Learned estimates of DFT results (not calculations)

PuCo₂NiO₇ (Cmm2, orthorhombic) by ML-r²SCAN+U -> hole mass 4.0 m_e
AgLi₂VS₄ (Ama2, orthorhombic) by ML-r²SCAN+rVV10 -> hole mass 1.59 m_e
CsBeCl₃ (R3m, rhombohedral) by ML-r²SCAN+rVV10 -> hole mass 3.02 m_e
RbBaPuO₄ (I4mm, tetragonal) by ML-DFT-r2SCAN -> hole mass 4.8 m_e
Ba₄N₂Se (I4₁/amd, tetragonal) by ML-r²SCAN+rVV10 -> hole mass 1.08 m_e
Cs₂AgCuH₆ (Fm3̄m, cubic) by ML-DFT-r2SCAN -> hole mass 0.48 m_e
Lu2MnS4 (Cmc21) by ML-DFT-r2SCAN -> hole mass 2.72 m_e
Ce₄Nd₄Zn₃Ag₂O₁₈ (Fd3̄m, cubic) by ML-r²SCAN+rVV10, averaged at 300 K -> mean hole mass 4.4 mₑ